Estimates for ideal, clean interfaces

compound	functional	remark	result
SnNb₂O₆(100) (C2/c) grown on PtF₄(100) (Fdd2)	ML-r2SCAN+rVV10	-	ideal work of separation (W_sep) 1.47 J m⁻²
HoMg(110) (Pm3̄m) grown on Hf₃Ge(100) (P4₂/n)	ML-r2SCAN+rVV10	-	ideal work of separation (W_sep) 2.67 J m⁻²
GeO₂(011̄1) (P3₁21) grown on Ca₃SnO(110) (Pm3̄m)	ML-r2SCAN+rVV10	-	ideal work of separation (W_sep) 2.98 J m⁻²
Cu₃Sn(001) (Pmmn) grown on BaZnOS(010) (Cmcm)	ML-r2SCAN+rVV10	this method failed a lab check: work of separation	ideal work of separation (W_sep) 0.56 J m⁻²
Fddd TiSi2(111) on P63/mmc Sr(0001)	ML-r2SCAN+rVV10	-	ideal work of separation (W_sep) 1.94 J m⁻²
Pm-3m RuAl(100) on F-43m InP(100)	ML-r2SCAN+rVV10	this method failed a lab check: work of separation	ideal work of separation (W_sep) 4.96 J m⁻²
CaMg₂N₂(101̄1) (P3̄m1) grown on KI(100) (Fm3̄m)	ML-r2SCAN+rVV10	-	ideal work of separation (W_sep) 0.27 J m⁻²
I41/amd CaCrO4(100) on P63/mmc Li3P(0001)	ML-r2SCAN+rVV10	-	ideal work of separation (W_sep) 0.73 J m⁻²
Hf(0001) (P6₃/mmc) grown on Li(110) (Im3̄m)	ML-r2SCAN+rVV10	-	ideal work of separation (W_sep) 1.88 J m⁻²
Cu(110) (Fm3̄m) grown on BiOF(001) (P4/nmm)	ML-r2SCAN+rVV10	this method failed a lab check: work of separation	ideal work of separation (W_sep) 0.96 J m⁻²
Cu₂SnTe₃(010) (Imm2) grown on K₃Bi(0001) (P6₃/mmc)	ML-r2SCAN+rVV10	this method failed a lab check: work of separation	ideal work of separation (W_sep) 0.84 J m⁻²
YSi₂(101̄1) (P6/mmm) grown on Fe₃Al₂Si₄(001) (Cmcm)	ML-r2SCAN+rVV10	-	ideal work of separation (W_sep) 2.65 J m⁻²
NiB(010) (Cmcm) grown on RuSb₂(110) (Pnnm)	ML-r2SCAN+rVV10	this method failed a lab check: work of separation	ideal work of separation (W_sep) 1.5 J m⁻²
Mg-terminated KMgF₃(001) (cubic perovskite structure)–Zr(0001) interface	ML-r2SCAN+rVV10	this method failed a lab check: a work of adhesion's change between two substrates	separation work 0.89 J m⁻²
Pt₆Si₅(001) (P2₁/m) grown on PrMg₂(110) (Fd3̄m)	ML-r2SCAN+rVV10	-	ideal work of separation (W_sep) 3.31 J m⁻²
Nb₃Te₄(101̄0) (P6₃/m) grown on InTaO₄(110) (P2/c)	ML-r2SCAN+rVV10	this method failed a lab check: work of separation	ideal work of separation (W_sep) 1.33 J m⁻²